{"formula": "NaTa0.25Sb0.75O3/PbSnO3 on PrScO3(001)", "xc": "an ML model of a dielectric-dependent hybrid + SOC", "remark": "this method failed a lab check", "CBM of PbSnO3 relative to NaTa0.25Sb0.75O3 [eV]": 0.55}
{"formula": "W3Re/amorphous ZrO2 gate stack, interfacial oxygen 4.5 nm⁻²", "xc": "ML-r2SCAN", "remark": "a learned potential made the glass", "unrelaxed W_sep [J m⁻²]": 3.45}
{"formula": "LiGaTe2 (lithium gallium telluride)", "sg": "I-42d", "case": "O replacing Te (OTe), in the growth regime where the defect forms most readily", "xc": "ML-r²SCAN+rVV10 with HSE06 band edges", "remark": "further charges may be stable", "defect formation enthalpy with the Fermi energy at midgap [eV]": 1.96}
{"formula": "interface of ZnxCd1−xS (x = 0.375) with In0.4375Al0.1875Ga0.375As, pseudomorphic on InP(001)", "xc": "ML-HSE06 + SOC", "remark": "this method failed a lab check", "VBM of Zn0.375Cd0.625S relative to In0.4375Al0.1875Ga0.375As [eV]": -1.20}
{"formula": "Nd5Se2S2", "sg": "R-3m", "case": "(02-21)-oriented surface", "xc": "ML-RPBE", "RPBE adsorption energy of OOH [eV]": 1.59}
{"formula": "Ge6Ni5Au", "sg": "Cmmm", "xc": "ML-r2SCAN", "ħω_p [eV]": 5.38}
{"formula": "NiLa3 intermetallic", "sg": "P4/nmm", "case": "(001)-oriented surface", "xc": "ML-RPBE", "H adsorption energy (RPBE) [eV]": -0.62}
{"formula": "K2CdH4 (potassium cadmium hydride)", "sg": "Pnma", "xc": "ML-r2SCAN", "ε_∞": 2.93}